Machine-learning estimates, not calculations

ML-estimated r²SCAN+rVV10 run on Ag(111) on a B(11-20) substrate (remark: this method failed a lab check: work of separation) finished: interface separation energy = 1.99 J m⁻²
ML-estimated r²SCAN+rVV10 run on BiSe2(100) on a NaInSe2(10-14) substrate finished: interface separation energy = 0.51 J m⁻²
ML-estimated r²SCAN+rVV10 run on Pd2B(110) on a Ti(10-11) substrate finished: interface separation energy = 4.01 J m⁻²
ML-estimated r²SCAN+rVV10 run on Fddd TiSi2(001) on P4/mmm TiAl(101) finished: interface separation energy = 3.9 J m⁻²
ML-estimated r²SCAN+rVV10 run on LaZn(110) on a Sr(10-10) substrate finished: interface separation energy = 1.08 J m⁻²
ML-estimated r²SCAN+rVV10 run on Pm-3m TiRu(100) on P3121 IrGe4(10-11) finished: interface separation energy = 4.15 J m⁻²
ML-estimated r²SCAN+rVV10 run on Fm-3m Ag(100) on I41/amd Mg2NF(100) (remark: this method failed a lab check: work of separation) finished: interface separation energy = 1.08 J m⁻²
ML-estimated r²SCAN+rVV10 run on FeRh(100) on a PdGe(011) substrate finished: interface separation energy = 2.95 J m⁻²